ML-r2SCAN predicts that BaCo$_2$Ge$_2$ (I4/mmm, no. 139) has an atomic volume of 20.2 Å^3/atom.
ML-r2SCAN predicts that BaRh$_2$BiSb (P2$_1$/m, no. 11) has an atomic volume of 24.2 Å^3/atom.
ML-r2SCAN predicts that BiMg$_2$Ag$_2$In$_2$ (R$\bar{3}$m, no. 166) has an atomic volume of 23.2 Å^3/atom.
ML-r2SCAN+rVV10 predicts that Ni$_3$In$_2$Bi$_5$ (P2$_1$/m, no. 11) has an atomic volume of 23.3 Å^3/atom.
ML-r2SCAN+U predicts that KRbCo$_2$P$_2$O$_8$ (P$\bar{1}$, no. 2) has an atomic volume of 15.4 Å^3/atom.
ML-r2SCAN predicts that Nb$_3$Mo$_2$C (C2/m, no. 12) has an atomic volume of 15.3 Å^3/atom.
ML-r2SCAN+rVV10 gives Mg$_2$AuSbO$_6$ (Cccm, no. 66) an atomic volume of 11.6 Å^3/atom.
ML-r2SCAN+rVV10 gives K$_2$Y$_2$Te$_3$P$_2$Se$_4$ (P2$_1$, no. 4) an atomic volume of 30.7 Å^3/atom.
ML-r2SCAN gives Al$_3$CuSi$_4$ (R3, no. 146) an atomic volume of 17.5 Å^3/atom.
ML-r2SCAN+rVV10 predicts that Bi$_2$SiSe$_5$ (Cc, no. 9) has an atomic volume of 28.5 Å^3/atom.
ML-r2SCAN+rVV10 predicts that BaGeS$_2$ (Pmc2$_1$, no. 26) has an atomic volume of 25.7 Å^3/atom.
ML-r2SCAN gives InAlSiO$_5$ (Pnma, no. 62) an atomic volume of 11.6 Å^3/atom.